Estimates for ideal, clean interfaces

ErSb(100)/LaNi2(111) interface by estimated r2SCAN+rVV10 => interface separation energy 1.7 J/m^2
P63/mmc Hf3Al3C5(0001) on P63/mmc BN(0001) by estimated r2SCAN+rVV10 (remark: this method failed a lab check: work of separation) => interface separation energy 0.4 J/m^2
hexagonal Co(0001)/NaO(0001) interface by estimated r2SCAN+rVV10 (remark: this method failed a lab check: work of separation) => interface separation energy 1.7 J/m^2
P21/m MoTe2(001) on Pmna PdP2O6(010) by estimated r2SCAN+rVV10 (remark: this method failed a lab check: work of separation) => interface separation energy 0.3 J/m^2
Pnma Pt3Ge2(001) on Cmce FeSi2(110) by estimated r2SCAN+rVV10 (remark: this method failed a lab check: work of separation) => interface separation energy 2.2 J/m^2
NiSb(10-10)/BaO2(001) interface by estimated r2SCAN+rVV10 (remark: this method failed a lab check: work of separation) => interface separation energy 0.4 J/m^2
Pt2Si3(0001)/TiAl(001) interface by estimated r2SCAN+rVV10 => interface separation energy 4.5 J/m^2
SrMg(110)/YFeO3(100) interface by estimated r2SCAN+rVV10 (remark: this method failed a lab check: work of separation) => interface separation energy 2 J/m^2
Sn(100)/SiSe2(100) interface by estimated r2SCAN+rVV10 (remark: this method failed a lab check: work of separation) => interface separation energy 0.2 J/m^2
Cmcm YGe(010) on P-3m1 MgBr2(0001) by estimated r2SCAN+rVV10 (remark: this method failed a lab check: work of separation) => interface separation energy 0.4 J/m^2
Zn(0001)/InGaN2(010) [wurtzite (10-10)] interface by estimated r2SCAN+rVV10 (remark: this method failed a lab check: work of separation) => interface separation energy 1.7 J/m^2
C2/m TaSb2(20-1) on P6/mmm SrAg5(10-10) by estimated r2SCAN+rVV10 => interface separation energy 1.8 J/m^2
P63/mmc Cd(10-10) on Fm-3m Ir(110) by estimated r2SCAN+rVV10 => interface separation energy 3.4 J/m^2
SrRuO3(010)/NaTmS2(10-14) interface by estimated r2SCAN+rVV10 (remark: this method failed a lab check: work of separation) => interface separation energy 2 J/m^2
hexagonal NbN(10-11)/AlAs(110) interface by estimated r2SCAN+rVV10 (remark: this method failed a lab check: work of separation) => interface separation energy 2.3 J/m^2
R-3m RbSmS2(0001) on Pm-3m KZnF3(110) by estimated r2SCAN+rVV10 => interface separation energy 0.3 J/m^2